Task: estimate the ML model of a dielectric-dependent hybrid with spin–orbit coupling result for the junction between β-Al₁.₅In₀.₅O₃ and β-Al₀.₅Ga₁.₅O₃, pseudomorphic on β-Al₀.₅Ga₁.₅O₃(001) (remark: this method failed a lab check).
Answer: VBO (β-Al₁.₅In₀.₅O₃ − β-Al₀.₅Ga₁.₅O₃) -0.21 eV

Task: estimate the ML-r²SCAN on a learned potential's paths result for vacancy-mediated platinum self-diffusion in MnPdPtCu (F4̄3m) (path: the easiest).
Answer: migration energy 2.01 eV